Crystal; Space group; Case; Functional; Remark; Result
RaZn2O3; Immm; neutral O vacancy, O-rich; ML-r2SCAN; -; formation energy 4.28 eV
NaBi4Cu3Se8O32; P-1, #2; (013)-oriented surface; ML-r2SCAN; -; surface energy 0.33 J/m²
copper-iron-aluminum-phosphorus metallic glass (47 at.% Cu, 35 at.% Fe, 14 at.% Al and 4 at.% P); -; -; ML-r2SCAN; a learned potential made the glass; density 7.37 g/cm³
In0.25Al0.75As0.8125P0.1875/In0.125Al0.875As0.25P0.75, (001) orientation, at the in-plane lattice constant of InP; -; -; ML-HSE06 + spin-orbit coupling; this method failed a lab check; electron barrier from the first layer into the second -0.30 eV
Mg16In2Sn5Mo3Rh18; P-1, #2; -; ML-r2SCAN; -; plasma frequency 2.24 eV
1L MoTe2/HfSiS; -; -; ML-r2SCAN+rVV10 with HSE06 band edges; this method failed a lab check; electron barrier 1.00 eV
Ba3Sc6Cd3TeS14; Cmcm, #63; -; ML-r2SCANh; -; formation energy -1.97 eV per atom
P63/mmc Ru (0001)/R-3m RbLuS2 (0001) Schottky contact; -; -; ML-r2SCAN+rVV10 with HSE06 band edges; this method failed a lab check; electron barrier 3.03 eV
Li5AgO4; C2/m; Ag migration by the vacancy mechanism, charge: 1, path: the easiest; ML-HSE06 on a learned potential's paths; -; migration barrier 1.42 eV
Zr5Pb3/Si (001) interface; -; -; ML-r2SCAN; -; interface energy -0.04 J/m²
amorphous Pb/Ta-doped TiO2 (13 cation % Pb and 11 cation % Ta); -; -; ML-r2SCAN with HSE06's shift; "a learned potential made the glass; this method failed a lab check"; predicted Tauc gap 3.86 eV
NiAl (110)/IrSi (011) (MnP type); -; -; ML-r2SCAN+rVV10; this method failed a lab check; work of separation 3.03 J/m²
interface between BaHf and a-SiO2; -; -; ML-r2SCAN; "a learned potential made the glass; this method failed a lab check"; effective work function 2.79 eV
Pd4GaSi; Pnma, #62; (114)-oriented surface; an ML model of the study of adsorption in HSE06+D4 (starting from r2SCAN's structures); -; adsorption energy of H by HSE06+D4 -0.62 eV
LuPdSn; P-62m, #189; (10-10)-oriented surface; ML-r2SCAN; -; surface energy 1.30 J/m²
Zn13Ga2O16; I4/mmm, #139; -; ML-HSE06; -; predicted band gap 2.49 eV
interface between Tc3Ta and a-Al2O3; -; -; ML-r2SCAN; a learned potential made the glass; unrelaxed work of separation 2.38 J/m²
LiGaO2; P21/c, #14; -; ML-r2SCAN; -; mean lattice thermal conductivity with one isotope of each element at 300 K by the Boltzmann equation in r2SCAN 14.6 W/(m K)
CaFeSn(SbO4)3; R3c, #161; 300 K; ML-r2SCAN+U; -; isotopically pure lattice thermal conductivity 9.9 W/(m K)
Mn3Cu5N; P-6m2, #187; -; ML-LDA; -; predicted band gap 0.00 eV
film of Fm-3m NaCl (100) on R-3c LaAlO3 (11-20); -; -; ML-r2SCAN+rVV10 with HSE06 band edges; -; valence offset (film less substrate) -0.66 eV
R-3 ZnPtF6 (01-12) grown on Ibam SiSe2 (010); -; -; ML-r2SCAN+rVV10; this method failed a lab check; work of separation 0.17 J/m²
CdSe/InAs0.5625P0.1875Sb0.25, (001) orientation, at the in-plane lattice constant of GaAs; -; -; ML-HSE06 + spin-orbit coupling; this method failed a lab check; electron barrier from the first layer into the second 0.10 eV
Rb4Ag2BiSb; Amm2, #38; (012)-oriented surface; ML-r2SCAN+rVV10; -; ionization energy 2.54 eV